According to ML-r²SCAN, Ba3V2Zn10Au2 (Cmmm) has a stiffness coefficient c33 of 95 GPa.
According to ML-r²SCAN, TaZn₈Ge₁₀Pd (R3̄m) has a reflectivity (650 nm) of 59.3 %.
At the ML-r²SCAN level, scheelite-type samarium orthovanadate shows a vib. free energy (100 K) of 69.4 meV atom⁻¹.
At the ML-r²SCAN level, ordered Ba₀.₅Ca₁.₅Na₃Si₂AgS₈ (C2) shows a maximum longitudinal piezoelectric strain coefficient of 9.5 pC/N.
At the ML-HSE level, RuZrF₈ (P1̄) shows a predicted minimum vertical gap between the valence and conduction bands of 2.75 eV.
At the ML-r²SCAN level, Pd₂GdCaAs₂ (Pmn2₁) shows a cell volume per atom of 20.4 A^3/atom.
At the ML-r2SCAN+rVV10 shifted to the HSE06 gap level, Tl2CdCl3F (Immm) shows a refractive index for 589 nm light polarised parallel to the c-axis of 2.03.
According to ML-r2SCAN+rVV10, C7H8Se4O (P21) has a Debye temperature of 216 K.